Machine-learning estimates, not calculations

## hexagonal Mg (10-10) on top of rock-salt LaBi (100)
surrogate r2SCAN+rVV10 results
interface separation energy: 0.9 J/m^2

## cubic Cu3NbSe4 (110) on top of orthorhombic InGaN2 (100) [wurtzite (11-20)]
surrogate r2SCAN+rVV10 results
interface separation energy: 1 J/m^2

## Im-3m Na(100) on C2/m TiO(201)
surrogate r2SCAN+rVV10 results
interface separation energy: 1 J/m^2

## cubic CdS (110) on top of rhombohedral BaTiF6 (01-12)
surrogate r2SCAN+rVV10 results
interface separation energy: 0.4 J/m^2

## α-Pt2Si (100) on top of rhombohedral RbTmO2 (0001)
surrogate r2SCAN+rVV10 results
remark: this method failed a lab check: work of separation
interface separation energy: 0.5 J/m^2

## cubic LaRh2 (111) on top of cubic HfW2 (111)
surrogate r2SCAN+rVV10 results
interface separation energy: 5.1 J/m^2

## Fd-3m YIr2(111) on Im-3m Nb(110)
surrogate r2SCAN+rVV10 results
interface separation energy: 4 J/m^2

## rhombohedral BiAlO3 (11-20) on top of trigonal Ge2As2Te5 (0001)
surrogate r2SCAN+rVV10 results
interface separation energy: 0.3 J/m^2

## rhombohedral NaLuS2 (10-14) on top of hexagonal MgTe (11-20)
surrogate r2SCAN+rVV10 results
interface separation energy: 0.4 J/m^2

## orthorhombic IrGe (001) on top of WC-type MoP (10-10)
surrogate r2SCAN+rVV10 results
interface separation energy: 2.2 J/m^2

## hexagonal Ru (10-10) on top of tetragonal FeNi (100)
surrogate r2SCAN+rVV10 results
interface separation energy: 4.8 J/m^2

## half-Heusler NbFeSb (100) on top of tetragonal Ba2SnO4 (001)
surrogate r2SCAN+rVV10 results
interface separation energy: 1.4 J/m^2